Surrogate-model predictions

formula	symmetry	system	theory	remark	result
silicon	-	complex of O on the Si sublattice and interstitial Li at nearest-neighbour separation	ML-estimated HSE06	shallow levels aren't counted	0/-1 thermodynamic level (from VBM) 1.03 eV
ferroelectric orthorhombic HfO2	-	tungsten on the hafnium site next to tungsten substituting for hafnium	surrogate HSE06	-	binding energy at E_F = the conduction band's bottom -2.06 eV
zinc-blende BAs	-	interstitial F beside a Sc_B substitution	surrogate HSE06	-	binding energy of the pair in charge state -1 0.65 eV
HfSiO4	I41/amd	Sr on the Hf sublattice paired with Mn at a site normally held by Si at nearest-neighbour distance	ML-HSE06	-	binding energy (positive if they attract) (Mn_Si(+2) + Sr_Hf(0) → Mn_Si–Sr_Hf(+2)) 0.74 eV
bixbyite Y2O3	-	Ti-on-Y substitution in the first coordination shell of a single N interstitial	surrogate HSE06	-	binding energy (positive if they attract) (between neutral defects) 2.27 eV
BN	F-43m, cubic	pair made of B-site Al and an interstitial vanadium atom	ML-HSE06	shallow levels aren't counted	(3+/2+) thermodynamic transition level above the valence band edge 1.08 eV
wurtzite GaN	P63mc	beryllium substituting for gallium paired with hafnium substituting for gallium	surrogate HSE06	-	binding energy (positive if they attract) (Be_Ga(-1) + Hf_Ga(+1) → Be_Ga–Hf_Ga(0)) 0.59 eV
InGaZnO4	P2/m	Ag at a site normally held by Ga paired with one Ca atom in place of a host Ga atom at nearest-neighbour distance, an ordered alloy	surrogate HSE06	shallow levels aren't counted	transition level above valence band (-1/-2) 1.33 eV
alpha-Al2O3	-	interstitial Li atom and Si at a site normally held by O on neighbouring sites	ML-estimated HSE06	shallow levels aren't counted	+5/+3 ionization level above the VBM 2.01 eV
wurtzite AlN	-	Lu at a site normally held by Al paired with As occupying one N site at nearest-neighbour distance	ML-predicted HSE06	shallow levels aren't counted	depth of the +4/+3 level below the CBM 5.36 eV
CaF2	-	Hf_int [+4], fluorite-type	ML-estimated r2SCAN	-	migration enthalpy 2.85 eV
bixbyite In2O3	Ia-3	1NN complex of a single Nb atom replacing In with substitutional Mo on the In site	ML-estimated HSE06	-	stabilization energy of the pair in Mo_In(+3) + Nb_In(+2) → Mo_In–Nb_In(+5) -1.69 eV
SrTiO3	I4/mcm	Ni_i carrying total charge +2, tetragonal	ML-estimated HSE06	-	activation energy for migration 1.98 eV
ZnSe	-	Re_i in the +3 charge state, zinc-blende	estimated r2SCAN	-	energy barrier for diffusion (excluding formation) 1.31 eV
quartz-type GeO2	-	C on O's site next to Y on Ge's site	ML-predicted HSE06	-	energy lowering upon pairing, C_O(0) + Y_Ge(-1) → C_O–Y_Ge(-1) -0.27 eV
monoclinic ZrO2	-	extra Li atom between lattice sites with substitutional In on the Zr site as its nearest neighbour	ML-estimated HSE06	-	binding energy (positive if they attract) (between neutral defects) 4.94 eV
4H-SiC	-	complex of F on the C site and Li replacing a Si atom	surrogate HSE06	-	charge-conserving binding energy for F_C(+1) + Li_Si(-2) → F_C–Li_Si(-1) 3.98 eV
zinc-blende ZnS	-	1NN complex of Ga occupying one Zn site with interstitial Cr	ML-estimated HSE06	shallow levels aren't counted	ε(+1/0) above the valence band maximum 2.7 eV
β-Si3N4	-	substitutional Mg on the Si sublattice paired with Zn on the Si site	ML-estimated HSE06	-	binding energy with pair and constituents neutral 1.01 eV
HfZrO4	Pc	Mg_Hf-P_Zr pair, an ordered alloy	ML-HSE06	-	binding energy for all-neutral constituents 4.35 eV
rhombohedral LiTaO3	-	interstitially diffusing Sn [+4]	ML-r2SCAN	-	long-range migration barrier 2.51 eV
α-quartz SiO2	-	Be_Si-Mg_Si pair	surrogate HSE06	-	binding energy (positive if they attract) (between neutral defects) 3 eV
SiGe, ordered as zinc blende (the real alloy is random)	-	Pt-on-Si substitution adjacent to Sb at a site normally held by Si	ML-HSE06	shallow levels aren't counted	+1/0 level relative to the VBM 0.35 eV
zinc-blende GaP	-	extra Mn atom between lattice sites in the first coordination shell of one Cl atom in an interstitial position	ML-predicted HSE06	shallow levels aren't counted	energy of the +1/0 transition above the valence band top 0.98 eV
β-Ga2O3	-	nearest-neighbor pair of the O vacancy and Nb at a Ga site	ML-estimated HSE06	-	binding energy (positive if they attract) (Nb_Ga(+2) + v_O(+2) → Nb_Ga–v_O(+4)) -1.27 eV
C	Fd-3m	complex of an interstitial Be atom and the P_C substitutional defect at nearest-neighbour separation	surrogate HSE06	-	binding energy (positive if they attract) (P_C(0) + Be_i(0) → P_C–Be_i(0)) 0.84 eV
bulk 2H-WSe2	-	nearest-neighbour pair of one N atom in place of a host Se atom and B at a site normally held by W	ML-predicted HSE06	-	binding energy for all-neutral constituents -0.07 eV
rock-salt MgO	-	complex of Ga in place of one Mg atom and a N interstitial	ML-HSE06	shallow levels aren't counted	E_C − ε(+4/+3) 6.44 eV
ZrSiO4	I41/amd	Li at a site normally held by Zr as a nearest neighbour of the Al-on-Si substitution	estimated HSE06	-	fixed-charge binding energy (q = +2) 0.74 eV
rutile SnO2	-	F_i defect and Zn at a site normally held by Sn side by side	estimated HSE06	-	stabilization energy of the pair in Zn_Sn(0) + F_i(0) → Zn_Sn–F_i(0) 0.91 eV
ZnTe	F-43m	sulfur hopping via vacancies, zinc-blende, on Te's site, paired with a vacancy of Te, charge 0	ML-r2SCAN	-	hopping barrier for long-range diffusion 2 eV
cuprite Cu2O	-	C_O-Mn_i complex	ML-predicted HSE06	-	equilibrium binding energy at mid-gap 2.36 eV